Surrogate-model predictions

compound, method, remark, result
W2C(010) (Pbcn) deposited on ZrB12(111) (Fm-3m), estimated r2SCAN+rVV10, -, ideal work of separation (W_sep) 5.33 J/m²
NiAs(10-10) (P63/mmc) deposited on CuBSe2(110) (I-42d), estimated r2SCAN+rVV10, this method failed a lab check: work of separation, ideal work of separation (W_sep) 0.99 J/m²
P4/mmm FePt(101) on C2/c Ta2O5(110), estimated r2SCAN+rVV10, this method failed a lab check: work of separation, ideal work of separation (W_sep) 0.94 J/m²
Hf2Te(001) (C2/m) deposited on CaO(100) (Fm-3m), estimated r2SCAN+rVV10, this method failed a lab check: work of separation, ideal work of separation (W_sep) 0.63 J/m²
Mg2Si(110) (Fm-3m) deposited on ZnSe(110) (F-43m), estimated r2SCAN+rVV10, -, ideal work of separation (W_sep) 0.73 J/m²
TiAl(101)/NiSi(111), estimated r2SCAN+rVV10, "this method has passed no lab check, and failed one on pairs that react", separation work 3.42 J/m²
Bi2Al4O9(010) (Pbam) deposited on MgAl2O4(110) (Fd-3m), estimated r2SCAN+rVV10, -, ideal work of separation (W_sep) 0.77 J/m²
Al(001)/TaB(101), estimated r2SCAN+rVV10, "this method has passed no lab check, and failed one on pairs that react", separation work 3.11 J/m²
WB(112) (I41/amd) deposited on Mo(110) (Im-3m), estimated r2SCAN+rVV10, -, ideal work of separation (W_sep) 5.04 J/m²
Fddd TiSi2(001) on Pnnm FeSe2(001), estimated r2SCAN+rVV10, this method failed a lab check: work of separation, ideal work of separation (W_sep) 2.22 J/m²
Ca2SnO4(010) (Pbam) deposited on Ba3As2O8(0001) (R-3m), estimated r2SCAN+rVV10, -, ideal work of separation (W_sep) 0.85 J/m²
GaAs(110) (F-43m) deposited on Tb2O2Te(103) (I4/mmm), estimated r2SCAN+rVV10, -, ideal work of separation (W_sep) 0.61 J/m²
NdZn(100) (Pm-3m) deposited on W(100) (Im-3m), estimated r2SCAN+rVV10, -, ideal work of separation (W_sep) 3.98 J/m²
I4/mmm WSi2(001) on Aea2 Si2CN4(100), estimated r2SCAN+rVV10, this method failed a lab check: work of separation, ideal work of separation (W_sep) 1.88 J/m²
R-3m Bi(01-12) on Pm-3n Cr3Si(110), estimated r2SCAN+rVV10, -, ideal work of separation (W_sep) 3.16 J/m²
BaS(100) (Fm-3m) deposited on ZnS(110) (F-43m), estimated r2SCAN+rVV10, -, ideal work of separation (W_sep) 0.43 J/m²